Please note that all values here are machine-learned estimates of the indicated method's results, not actual calculations or measurements. Some random noise has been added.

For reference, the ML-predicted HSE06 total binding energy (energy released on assembling the neutral cluster from isolated neutral defects) for a cluster of one Sb and two N substituted next to a vacancy in silicon is 6.5 eV.
Going by ML-predicted HSE06, the pair stabilization energy (energy saved by combining two neutral defects into a neutral complex) for one Si atom in place of a host Ge atom and vanadium at an interstitial site side by side in Ge (Fd-3m) should be 0.4 eV.
Property: interstitial binding energy (relative to the existing neutral cluster and a distant neutral interstitial, positive if bound); system: the O_i defect bound to a dopant-vacancy complex of composition Mg3V in germanium; ML-predicted HSE06 value: 3.94 eV.
ML-predicted HSE06 | the Zr interstitial trapped by the vacancy-centred In3V cluster in silicon (remark: all defects neutral) | interstitial trapping energy | 1.6 eV
The total binding energy obtained with ML-predicted HSE06 for a vacancy decorated with one Sb and three Be on adjacent substitutional sites in silicon (remark: all defects neutral) is 6.4 eV.
